Values estimated by a neural network for known or invented materials.

Formula	Space group	Theory	Remark	Result
Co1 Si2 Ta1	Cmce	ML-HSE06	-	predicted VBM–CBM gap 0.00 eV
a-Ge–Si–As–Te–S (18 at.% Ge, 14 at.% Si, 20 at.% As, 3 at.% Te and 45 at.% S)	-	an ML model of a learned potential	-	specific mass 2.96 g/cm^3
a-CaAlBaON (17.6 at.% Ca, 17.1 at.% Al, 17.1 at.% Ba, 24.1 at.% O and 24.1 at.% N)	-	ML-r2SCAN with HSE06's shift	a learned potential made the glass; this method failed a lab check	predicted optical gap E$_{opt}$ from Tauc extrapolation 2.70 eV
InOF (011) on a SrSiF$_6$ (10$\bar{1}$0) (R$\bar{3}$m) substrate	-	ML-r2SCAN+rVV10	this method failed a lab check	ideal work of separation 0.66 J/m2